Estimated by a model fitted to DFT

Within estimated HSE06, the 1NN complex of interstitial O with a single Hf interstitial in m-HfO2 is found to have a binding energy (positive if they attract) (Hf_i(+2) + O_i(-2) → Hf_i–O_i(0)) of 1.55 eV.
Within ML-HSE06, silicon at a molybdenum site paired with an extra, interstitial chromium atom in molybdenite (MoS2) [P63/mmc] is found to have a binding energy (positive if they attract) (Si_Mo(-1) + Cr_i(+2) → Si_Mo–Cr_i(+1)) of 1.56 eV.
Within surrogate HSE06, Sn substituting for Ga immediately neighbouring K on the Ga sublattice in β-Ga2O3 is found to have an energy lowering upon pairing, K_Ga(-1) + Sn_Ga(+1) → K_Ga–Sn_Ga(0) of 0.48 eV.
Within surrogate HSE06, a nearest-neighbor pair of interstitial Co and Ga in place of one Zn atom in B4 ZnO is found to have a pair binding energy at total charge +2 of -0.65 eV.
A pair made of a substitutional Cl impurity and a substitutional vanadium impurity in carbon (C) [#227] was studied in estimated HSE06, where its binding energy Eb (isolated defects minus complex) for Fermi level at the conduction band minimum equals 2.95 eV.
Within ML-predicted HSE06, a complex of B substituting for Si and a Mn atom at an interstitial site in 4H-SiC is found to have a binding energy (positive if they attract) (B_Si(-1) + Mn_i(0) → B_Si–Mn_i(-1)) of 0.95 eV.
Within ML-estimated HSE06, a Co atom at an interstitial site beside substitutional Ga on the B sublattice in hexagonal BN is found to have a binding energy (positive if they attract) (Ga_B(0) + Co_i(0) → Ga_B–Co_i(0)) of 1.96 eV.
A complex of an interstitial Cl atom and N occupying one O site at nearest-neighbour separation in rutile SnO2 was studied in ML-HSE06, where its binding energy for N_O(0) + Cl_i(+2) → N_O–Cl_i(+2) equals 0.86 eV.
Pt on Si's site next to interstitial vanadium (V, which isn't a vacancy) in diamond cubic Si [Fd-3m] was studied in surrogate HSE06, where its pair binding energy for Pt_Si (q = -1) + vanadium_i (q = +1) -> (Pt_Si-vanadium_i) (q = 0) (> 0 is attractive) equals 1.47 eV.
The nearest-neighbour pair of K at an interstitial site and the P-on-Hf substitution in hafnon, HfSiO4 was studied in ML-predicted HSE06, where its binding energy (positive if they attract) (P_Hf(-1) + K_i(+1) → P_Hf–K_i(0)) equals 1.56 eV.
Sn substituting for Al paired with substitutional Hf on the Al site at nearest-neighbour distance in wurtzite AlN [P63mc] was studied in ML-estimated HSE06, where its binding energy for all-neutral constituents equals 1.74 eV.
The Y_Ga-C_i complex in hexagonal GaN was studied in estimated HSE06, where its binding energy (positive if they attract) (Y_Ga(0) + C_i(+2) → Y_Ga–C_i(+2)) equals 0.36 eV.
Within surrogate HSE06, the nearest-neighbour configuration of substitutional La on the Ti site and Ca occupying one Ti site in rutile TiO2 [P42/mnm] is found to have a complex binding energy for total charge +1 of 0.53 eV.
The Ti_Zr-Mn_i pair in monoclinic ZrO2 [P21/c] was studied in surrogate HSE06, where its pair binding energy (Ti_Zr(0) + Mn_i(0) → Ti_Zr–Mn_i(0)) equals 0.63 eV.
Ga occupying one Cu site paired with As at a site normally held by Cu at nearest-neighbour distance in cuprite Cu2O was studied in ML-estimated HSE06, where its E_B (neutral) equals 0.22 eV.
Within ML-HSE06, a nearest-neighbor pair of substitutional niobium on the aluminum sublattice and magnesium in place of one aluminum atom in α-Al2O3 is found to have a binding energy for Mg_Al(-1) + Nb_Al(+1) → Mg_Al–Nb_Al(0) of 0.56 eV.
N on O's site next to Sb on Sn's site in litharge-type SnO was studied in ML-estimated HSE06, where its pair binding energy (N_O(-1) + Sb_Sn(+1) → N_O–Sb_Sn(0)) equals 0.43 eV.
A Cd atom occupying a W site paired with Nb at a W site in 2H-WSe2 [P63/mmc] was studied in surrogate HSE06, where its binding energy in the neutral charge state equals 0.38 eV.
The Fe_La-In_La complex in hexagonal La2O3 was studied in ML-predicted HSE06, where its binding energy associated with Fe_La(-1) + In_La(0) → Fe_La–In_La(-1) equals 0.17 eV.
Within ML-predicted HSE06, the B_Ga-Be_Ga complex in cubic GaP is found to have a binding energy evaluated at the conduction band's bottom of -0.07 eV.
Within ML-estimated HSE06, the nearest-neighbour configuration of one P atom in place of a host Si atom and the H_i defect in α-quartz SiO2 [P3221] is found to have a binding energy associated with P_Si(+1) + H_i(+1) → P_Si–H_i(+2) of -1.18 eV.
An interstitial Na atom and a single Re atom replacing In on neighbouring sites in crystalline InGaZnO4, with Ga and Zn ordered in rows was studied in ML-HSE06, where its binding energy (positive if they attract) (Fermi level at the valence band's top) equals -2.16 eV.
Fe on the Hf sublattice directly beside Si occupying one Zr site in HfZrO4 [Pc] (an ordered alloy) was studied in ML-estimated HSE06, where its reaction energy gain for Fe_Hf(0) + Si_Zr(+1) → Fe_Hf–Si_Zr(+1) equals 0.34 eV.
Within ML-estimated HSE06, a single S vacancy adjacent to a single Si atom replacing Zn in zinc-blende ZnS [F-43m] is found to have a fixed-charge binding energy (q = -1) of 1.46 eV.